Estimates for ideal, clean interfaces

estimated r²SCAN+rVV10 run on TaN(11-20) (P-62m)/RbLaS2(10-14) (R-3m) interface (remark: this method failed a lab check: work of separation) finished: separation work = 0.78 J/m2
estimated r²SCAN+rVV10 run on Cr3C2(001) (Pnma)/GdScO3(100) (Pnma) interface (remark: this method failed a lab check: work of separation) finished: separation work = 2.28 J/m2
estimated r²SCAN+rVV10 run on Pb(111)–TiN(001) (rock salt structure) interface (remark: this method has passed no lab check, and failed one on pairs that react) finished: ideal work of separation (W_sep) = 0.89 J/m2
estimated r²SCAN+rVV10 run on Cu(100) (Fm-3m)/YB2(10-10) (P6/mmm) interface finished: separation work = 4.02 J/m2